Estimates, from a fitted model

Columns: ML-estimated band gap [eV]; ML-estimated enthalpy of formation from the elements [eV atom⁻¹]; ML-estimated compression modulus [GPa]
SrFe6N8 | 0.36 -0.28 128
Ga1.99Cr0.01O3 | 4.80 -2.26 190
Y0.46VBi0.54O4 | 2.59 -2.50 114
hexagonal In2Se1.96Te1.04 (#169) | 1.60 -0.57 21.1
Ta3Ca2P3SiO16 | 4.29 -2.97 88
LiBa10V7O28 | 3.52 -3.03 68
Ba3As3BrO10 | 4.68 -2.36 61
PrCr0.25Fe0.75O3 | 1.88 -2.88 173